Surrogate-model predictions

With ML-estimated HSE, we obtain for Ba on Hf's site next to Cd on Hf's site in monoclinic HfO2 (P21/c) a complex binding energy (Fermi energy at the conduction band edge, energy released on pairing) of -0.46 eV.